Output of a DFT surrogate for real and hypothetical materials (not simulated directly).

With ML-HSE06 + SOC, we obtain for In0.5Al0.5As/Hg0.1875Cd0.8125S0.8125Te0.1875 on InP(110) (remark: this method failed a lab check) an E_c(Hg₀.₁₈₇₅Cd₀.₈₁₂₅S₀.₈₁₂₅Te₀.₁₈₇₅) - E_c(In₀.₅Al₀.₅As) of -0.64 eV.